At the ML-r2SCAN with HSE06's shift level, a-As64Se26Ge10 (remark: a learned potential made the glass; this method failed a lab check) shows a predicted Eg (Tauc) of 1.04 eV.
At the ML-r2SCAN with HSE06's shift level, a-Ge53Se29Al18 (remark: a learned potential made the glass; this method failed a lab check) shows a predicted Eg (Tauc) of 1.02 eV.